# Machine-learning estimates for possibly hypothetical materials (not simulated directly)

ML-GGA-PBEsol run on CsHf10Ti5Bi6N12 [P-62m] finished: K0 = 73 GPa
an ML model of a learned potential run on melt-quenched amorphous S65Sb22Si13 finished: dens. = 3.0 g/cm3